Calculated results with some random noise added

Compound  Case  Method  Remark  Result
wurtzite zinc oxide  C diffusing interstitially, q = +2  approximate r2SCAN  -  2D migration barrier in the (0 0 1) plane 0.82 eV
ZB gallium arsenide  Si–vacancy defect pair (Si_Ga–V_Ga)  approximate HSE06  v_Ga can rearrange into a lower defect  E_bind (Si_Ga^{•} + V_Ga′′ → (Si_Ga–V_Ga)′, positive = bound) 0.53 eV
baddeleyite-type hafnium oxide  Nb–O defect pair (Nb_Hf–O_i)  approximate HSE06  Nb_Hf–O_i(+1) is lower with its parts further apart  (−/+) CTL above the VBM 1.73 eV
diamond cubic silicon  Se–vacancy defect pair (Se_Si–V_Si)  approximate HSE06  -  (−/0) CTL above the VBM 0.8 eV